Calculated results with some random noise added

The lanthanum–hydrogen complex (La_Hf–Hᵢ) in monoclinic HfO₂ was studied in approximate HSE, where its (0/2-) transition level below the conduction band equals 1.31 eV. Within approximate HSE, the hafnium–titanium complex (Hf_Al–Ti_Al) in 2H-AlN is found to have a (2+/+) double donor level above the valence band of 2.6 eV. The oxygen–oxygen complex (Oᵢ–Oᵢ) in alpha-quartz SiO₂ [P3₂21] was studied in approximate HSE, where its E_bind (energy released on pairing) for neutral pair from neutral constituents equals 1.85 eV. Within approximate HSE, the hafnium–hafnium complex (Hf_In–Hf_In) in monoclinic indium gallium zinc oxide InGaZnO₄ [P2/m] (an ordered alloy) is found to have an E_bind (energy released on pairing) for Hf_In⁺ + Hf_In⁺ -> (Hf_In–Hf_In)²⁺ of 0.28 eV. The calcium–phosphorus complex (Ca_Ga–P_N) in hexagonal GaN was studied in approximate HSE (remark: Ca_Ga–P_N can rearrange into a lower defect), where its acceptor ionization energy (0/-) equals 1.06 eV. Zn on Al's site next to a vacancy of Al in alpha-Al2O3 [R-3c] was studied in approximate HSE (remark: Zn_Al–v_Al(-4) may not be converged; Zn_Al–v_Al can rearrange into a lower defect), where its (3-/4-) transition level above the valence band equals 2.34 eV. The tellurium–fluorine complex (Te_Si–Fᵢ) in c-Si was studied in approximate HSE, where its E_bind (energy released on pairing) for Te_Si²⁺ + Fᵢ⁻ -> (Te_Si–Fᵢ)⁺ equals 1.39 eV.